Estimated by a model fitted to DFT

Fm$\bar{3}$m CoSi$_2$(111)/I4/mmm K$_2$HgO$_2$(001) junction by ML-predicted r2SCAN+rVV10 (remark: this method failed a lab check: work of separation) => interfacial work of separation 0.63 J m⁻²
Pm$\bar{3}$n Mo$_3$Si(100)/Pm$\bar{3}$m YAg(110) junction by ML-predicted r2SCAN+rVV10 => interfacial work of separation 2.98 J m⁻²
P$\bar{3}$m1 Ni$_2$In$_3$(0001)/Pna2$_1$ ZnGeN$_2$(010) junction by ML-predicted r2SCAN+rVV10 (remark: this method failed a lab check: work of separation) => interfacial work of separation 1.83 J m⁻²
I$\bar{4}$2d CuBS$_2$(101)/P2$_1$ HfZrO$_4$(001) [ferroelectric hafnia (100)] junction by ML-predicted r2SCAN+rVV10 => interfacial work of separation 0.91 J m⁻²
Fm$\bar{3}$m PrN(100)/P4$_2$/mnm SnO$_2$(100) junction by ML-predicted r2SCAN+rVV10 => interfacial work of separation 1.19 J m⁻²
Cmce KO(111)/Pnma BaCl$_2$(001) junction by ML-predicted r2SCAN+rVV10 => interfacial work of separation 0.62 J m⁻²
I4/mmm Gd2BiO2(001) on I41/amd YSi2(103) by ML-predicted r2SCAN+rVV10 => interfacial work of separation 2.01 J m⁻²
P6$_3$/mmc Co(10$\bar{1}$0)/Fm$\bar{3}$m Au(100) junction by ML-predicted r2SCAN+rVV10 => interfacial work of separation 3.03 J m⁻²
Fd$\bar{3}$m ScNi$_2$(111)/Pm$\bar{3}$m SrTl(111) junction by ML-predicted r2SCAN+rVV10 => interfacial work of separation 2.13 J m⁻²
Im$\bar{3}$m V(110)/P4/nmm LaCuOSe(100) junction by ML-predicted r2SCAN+rVV10 (remark: this method failed a lab check: work of separation) => interfacial work of separation 2.62 J m⁻²
P-3m1 CaZn2P2(0001) on I4/mcm AgAuF4(112) by ML-predicted r2SCAN+rVV10 => interfacial work of separation 0.82 J m⁻²
Fm$\bar{3}$m PbS(100)/Cmce Ba$_2$PdF$_6$(100) junction by ML-predicted r2SCAN+rVV10 => interfacial work of separation 0.75 J m⁻²